# Surrogate-model predictions for known or invented materials (not calculations)

SrNi(PO₄)₂ (P3̄, #147), at 300 K by ML-r2SCAN+U → 4ph percentage of the scattering rate of heat-carrying modes 15.0
Fe₂Hg₄Te₂S₃O₉ (P1, #1), at 300 K by ML-r2SCAN+U → 4ph percentage of the scattering rate of heat-carrying modes 22.1
Nd₃HfFe₃Pb₃O₁₄ (P2₁2₁2, #18), at 300 K by ML-DFT-r2SCAN → 4ph percentage of the scattering rate of heat-carrying modes 13.4
CsSbCl6 (P-1), at 300 K by ML-r2SCAN+rVV10 → 4ph percentage of the scattering rate of heat-carrying modes 19.5
AgBiTe2O8 (I-4), at 300 K by ML-DFT-r2SCAN → 4ph percentage of the scattering rate of heat-carrying modes 15.1
SrCdO₂ (Imm2, #44), at 300 K by ML-r2SCAN+U → 4ph percentage of the scattering rate of heat-carrying modes 8.3
K₆MgI₈ (P3₂, #145), at 300 K by ML-r2SCAN+rVV10 → 4ph percentage of the scattering rate of heat-carrying modes 14.0
SrMgNi(NbO₄)₂ (P1̄, #2), at 300 K by ML-r2SCAN+U → 4ph percentage of the scattering rate of heat-carrying modes 7.8
Dy₂Mo₃O₁₂ (C2/c, #15), at 300 K by ML-DFT-r2SCAN → 4ph percentage of the scattering rate of heat-carrying modes 14.0
Y₂MgS₄ (I4̄3d, #220), at 300 K by ML-DFT-r2SCAN → 4ph percentage of the scattering rate of heat-carrying modes 6.3
YOI (yttrium oxyiodide) (P4/nmm, #129), at 300 K by ML-r2SCAN+rVV10 → 4ph percentage of the scattering rate of heat-carrying modes 9.8
TlNdTa₂O₈ (P4/nnc, #126), at 300 K by ML-DFT-r2SCAN → 4ph percentage of the scattering rate of heat-carrying modes 10.7